{"formula": "glassy LaHfON (22.8 at.% La, 17.2 at.% Hf, 43.3 at.% O and 16.8 at.% N)", "xc": "ML-r2SCAN+rVV10", "remark": "a learned potential made the glass", "formation energy [eV/atom]": -3.12}
{"formula": "glassy indium gallium tungsten zinc oxide (Ga/(In+Ga+W+Zn) = 0.26, W/(In+Ga+W+Zn) = 0.16, Zn/(In+Ga+W+Zn) = 0.1)", "xc": "ML-r2SCAN+rVV10", "remark": "a learned potential made the glass", "formation energy [eV/atom]": -1.92}
{"formula": "glassy SiTiON (30.9 at.% Si, 8.7 at.% Ti, 23 at.% O and 37.5 at.% N)", "xc": "ML-r2SCAN+rVV10", "remark": "a learned potential made the glass", "formation energy [eV/atom]": -1.81}
{"formula": "glassy gallium silicon germanium oxide (Ge/(Ga+Si+Ge) = 0.21, Si/(Ga+Si+Ge) = 0.2)", "xc": "ML-r2SCAN+rVV10", "remark": "a learned potential made the glass", "formation energy [eV/atom]": -2.12}
{"formula": "amorphous Sb39In11Te50", "xc": "ML-r2SCAN+rVV10", "remark": "a learned potential made the glass", "formation energy [eV/atom]": -0.04}
{"formula": "glassy boron germanium lithium oxide (B₀.₈₄Ge₀.₀₈Li₀.₀₈O₁.₄₆)", "xc": "ML-r2SCAN+rVV10", "remark": "a learned potential made the glass", "formation energy [eV/atom]": -2.47}
{"formula": "glassy lanthanum silicon zirconium oxide (Si/(La+Si+Zr) = 0.18, Zr/(La+Si+Zr) = 0.07)", "xc": "ML-r2SCAN+rVV10", "remark": "a learned potential made the glass", "formation energy [eV/atom]": -3.62}
{"formula": "amorphous Al64B17Zr13Ca6 oxide", "xc": "ML-r2SCAN+rVV10", "remark": "a learned potential made the glass", "formation energy [eV/atom]": -3.18}
{"formula": "melt-quenched amorphous Ta-Sn (27 at.% Sn, balance Ta)", "xc": "ML-r2SCAN", "remark": "a learned potential made the glass", "formation energy [eV/atom]": 0.18}
{"formula": "amorphous Si75Y20B5 oxide", "xc": "ML-r2SCAN+rVV10", "remark": "a learned potential made the glass", "formation energy [eV/atom]": -3.11}
{"formula": "glassy tantalum silicon yttrium oxide (Si/(Ta+Si+Y) = 0.29, Y/(Ta+Si+Y) = 0.16)", "xc": "ML-r2SCAN+rVV10", "remark": "a learned potential made the glass", "formation energy [eV/atom]": -3.13}
{"formula": "glassy Te-Sb-Si (22 at.% Sb and 21 at.% Si, balance Te)", "xc": "ML-r2SCAN+rVV10", "remark": "a learned potential made the glass", "formation energy [eV/atom]": 0.03}
{"formula": "glassy SiCaZrON (25.9 at.% Si, 9.3 at.% Ca, 5.3 at.% Zr, 35.8 at.% O and 23.8 at.% N)", "xc": "ML-r2SCAN+rVV10", "remark": "a learned potential made the glass", "formation energy [eV/atom]": -2.37}
{"formula": "amorphous Ta69Mg31 oxide", "xc": "ML-r2SCAN+rVV10", "remark": "a learned potential made the glass", "formation energy [eV/atom]": -3.05}
{"formula": "glassy ZnLaON (37.3 at.% Zn, 11.2 at.% La, 46.4 at.% O and 5.2 at.% N)", "xc": "ML-r2SCAN+rVV10", "remark": "a learned potential made the glass", "formation energy [eV/atom]": -1.97}
{"formula": "amorphous Sb24In9Te67", "xc": "ML-r2SCAN+rVV10", "remark": "a learned potential made the glass", "formation energy [eV/atom]": -0.05}
{"formula": "glassy YAlSiON (22.8 at.% Y, 17.1 at.% Al, 4 at.% Si, 32.5 at.% O and 23.6 at.% N)", "xc": "ML-r2SCAN+rVV10", "remark": "a learned potential made the glass", "formation energy [eV/atom]": -2.66}
{"formula": "amorphous Mo79Ta21", "xc": "ML-r2SCAN", "remark": "a learned potential made the glass", "formation energy [eV/atom]": 0.27}
{"formula": "amorphous Zr60Hf40 oxide", "xc": "ML-r2SCAN+rVV10", "remark": "a learned potential made the glass", "formation energy [eV/atom]": -3.69}
{"formula": "glassy hafnium silicon phosphorus oxide (Si/(Hf+Si+P) = 0.22, P/(Hf+Si+P) = 0.1)", "xc": "ML-r2SCAN+rVV10", "remark": "a learned potential made the glass", "formation energy [eV/atom]": -3.40}
{"formula": "melt-quenched amorphous Mo-Fe-Al-Zr (23 at.% Fe, 12 at.% Al and 9 at.% Zr, balance Mo)", "xc": "ML-r2SCAN", "remark": "a learned potential made the glass", "formation energy [eV/atom]": 0.18}
{"formula": "glassy BKON (27.1 at.% B, 24.1 at.% K, 41 at.% O and 7.8 at.% N)", "xc": "ML-r2SCAN+rVV10", "remark": "a learned potential made the glass", "formation energy [eV/atom]": -2.17}
{"formula": "glassy Mo-N-Zn (17 at.% N and 15 at.% Zn, balance Mo)", "xc": "ML-r2SCAN", "remark": "a learned potential made the glass", "formation energy [eV/atom]": 0.07}
{"formula": "glassy Si₀.₆₈₅B₀.₁₃₇N₀.₁₇₈:H (27 at.% H, 1.830 g/cm3)", "xc": "ML-r2SCAN+rVV10", "remark": "a learned potential made the glass", "formation energy [eV/atom]": -0.05}
{"formula": "glassy Hf-Si-Zr-O (cation ratio Hf:Si:Zr = 68:17:15)", "xc": "ML-r2SCAN+rVV10", "remark": "a learned potential made the glass", "formation energy [eV/atom]": -3.58}
{"formula": "amorphous Au64Fe33Cr3", "xc": "ML-r2SCAN", "remark": "a learned potential made the glass", "formation energy [eV/atom]": 0.05}
{"formula": "amorphous Zn62Ta38 oxide", "xc": "ML-r2SCAN+rVV10", "remark": "a learned potential made the glass", "formation energy [eV/atom]": -2.34}
{"formula": "glassy Se-Te-Sb (41 at.% Te and 12 at.% Sb, balance Se)", "xc": "ML-r2SCAN+rVV10", "remark": "a learned potential made the glass", "formation energy [eV/atom]": 0.03}
{"formula": "glassy boron silicon calcium oxide (Si/(B+Si+Ca) = 0.33, Ca/(B+Si+Ca) = 0.29)", "xc": "ML-r2SCAN+rVV10", "remark": "a learned potential made the glass", "formation energy [eV/atom]": -2.95}
{"formula": "glassy aluminum titanium oxide (Ti/(Al+Ti) = 0.26)", "xc": "ML-r2SCAN+rVV10", "remark": "a learned potential made the glass", "formation energy [eV/atom]": -3.25}
{"formula": "glassy La-H-Ta-C (14 at.% H, 13 at.% Ta and 7 at.% C, balance La, 2.253 g/cm3)", "xc": "ML-r2SCAN+rVV10", "remark": "a learned potential made the glass", "formation energy [eV/atom]": 0.03}
{"formula": "glassy yttrium zinc oxide (Y₀.₇₉Zn₀.₂₁O₁.₃₉₅)", "xc": "ML-r2SCAN+rVV10", "remark": "a learned potential made the glass", "formation energy [eV/atom]": -3.41}